Q: What does ML-r²SCAN+rVV10 give for a trigonal BaMg2P2 (0001)/thortveitite-type In2Si2O7 (010) junction (remark: this method failed a lab check)?
A: The work of separation is 2.12 J/m².

Q: What does ML-r²SCAN+rVV10 give for a hexagonal Zr (0001)/orthorhombic PbBr2 (101) junction (remark: this method failed a lab check)?
A: The work of separation is 1.83 J/m².

Task: estimate the ML-r²SCAN+rVV10 result for a cubic Rb2S (111)/hexagonal GaN (10-10) junction (remark: this method failed a lab check).
Answer: work of separation 0.61 J/m²

Task: estimate the ML-r²SCAN+rVV10 result for Cmcm YGe(010) on Fm-3m CrN(100) (remark: this method failed a lab check).
Answer: work of separation 1.79 J/m²

Q: What does ML-r²SCAN+rVV10 give for a tetragonal SrWO4 (001)/orthorhombic TiSi (001) junction (remark: this method failed a lab check)?
A: The work of separation is 1.18 J/m².

Task: estimate the ML-r²SCAN+rVV10 result for Pm-3m NbO(100) on I-42d AgGaTe2(110) (remark: this method failed a lab check).
Answer: work of separation 2.03 J/m²

Q: What does ML-r²SCAN+rVV10 give for a tetragonal InGaSb2 (100) [zincblende (110)]/rhombohedral Al2O3 (0001) junction (remark: this method failed a lab check)?
A: The work of separation is 0.58 J/m².

Q: What does ML-r²SCAN+rVV10 give for an orthorhombic Hf3AlN (001)/half-Heusler NbFeSb (110) junction (remark: this method failed a lab check)?
A: The work of separation is 3.34 J/m².

Q: What does ML-r²SCAN+rVV10 give for a hexagonal LiPd (10-10)/tetragonal InGaAs2 (100) [zincblende (110)] junction (remark: this method failed a lab check)?
A: The work of separation is 1.98 J/m².

Task: estimate the ML-r²SCAN+rVV10 result for an orthorhombic CaTi2O4 (021)/orthorhombic BaCl2 (100) junction (remark: this method failed a lab check).
Answer: work of separation 0.99 J/m²

Q: What does ML-r²SCAN+rVV10 give for a cubic BeSe (110)/hexagonal K3Sb (10-11) junction (remark: this method failed a lab check)?
A: The work of separation is 0.32 J/m².

Q: What does ML-r²SCAN+rVV10 give for a cubic YH2 (111)/rhombohedral Al4C3 (0001) junction (remark: this method failed a lab check)?
A: The work of separation is 0.91 J/m².